Neural-network predictions (not calculations)

When CuCo(SO4)2 (No. 14) is calculated with ML-r2SCAN+U, the predicted least direct gap is 1.42 eV.

When CaZnGaP2 (No. 12) is calculated with ML-DFT-HSE06, the predicted least direct gap is 1.38 eV.

When C15H20Cl2NY (No. 2) is calculated with ML-DFT-HSE06, the predicted least direct gap is 4.64 eV.

When YIn2Br2ClF18 (No. 2) is calculated with ML-r2SCAN+rVV10, the predicted least direct gap is 3.71 eV.

We ran ML-DFT-HSE06 on Ga2SiO (No. 33) and found that its predicted least direct gap is 1.04 eV.

We ran ML-r2SCAN+U+rVV10 on Na5PuCl8 (No. 65) and found that its predicted least direct gap is 1.90 eV.

When TiSnO4 (No. 82) is calculated with ML-DFT-r2SCAN, the predicted least direct gap is 4.34 eV.

When CaGe7N10 (No. 7) is calculated with ML-DFT-HSE06, the predicted least direct gap is 3.72 eV.

When MnGaSbTe4 (No. 2) is calculated with ML-DFT-HSE06, the predicted least direct gap is 1.03 eV.

We ran ML-DFT-r2SCAN on Ca4SnN4 (P21/c) and found that its predicted least direct gap is 1.47 eV.

When Tl2CaMnBr6 (No. 148) is calculated with ML-r2SCAN+U+rVV10, the predicted least direct gap is 3.91 eV.

When Cd5Ta2O10 (Cmc21) is calculated with ML-DFT-HSE06, the predicted least direct gap is 2.89 eV.

When NaGdW2O8 (No. 15) is calculated with ML-DFT-r2SCAN, the predicted least direct gap is 4.11 eV.

We ran ML-GW (G₀W₀@r2SCAN) on Na2BeGeAs2 (No. 156) and found that its predicted least direct gap is 1.99 eV.

We ran ML-DFT-HSE06 on Au2HfS3 (No. 97) and found that its predicted least direct gap is 2.03 eV.

We ran ML-DFT-r2SCAN on Cs2Pb(TeO3)2 (R-3m) and found that its predicted least direct gap is 3.41 eV.